YTe/H-terminated diamond(110) was studied in ML-r2SCAN with HSE06 band edges (remark: this method failed a lab check), where its electron barrier equals 4.7 eV.